These calculated values have been blurred a little, so none is exact

crystal	symmetry	case	functional	pairing energy for neutral defects (isolated defects minus complex) [eV]
monoclinic hafnia	P2_1/c, no. 14	H_i-Sn_Hf complex	approximate HSE	1.17